compound	functional	remark	mass density [g/cm³]
amorphous Si38B37Ti25 oxynitride with 60% N	ML-r2SCAN+rVV10	a learned potential made the glass	2.91
a-Si–La–O–N (36.3 at.% Si, 2.7 at.% La, 29.2 at.% O and 31.7 at.% N)	ML-r2SCAN+rVV10	a learned potential made the glass	3.09
amorphous Si62Zr26Ni12 oxynitride with 55% N	ML-r2SCAN+rVV10	a learned potential made the glass	3.85
a-B–Si–Ta–Zr–O (12.7 at.% B, 10 at.% Si, 6.5 at.% Ta, 5.2 at.% Zr and 65.6 at.% O)	ML-r2SCAN+rVV10	a learned potential made the glass	3.76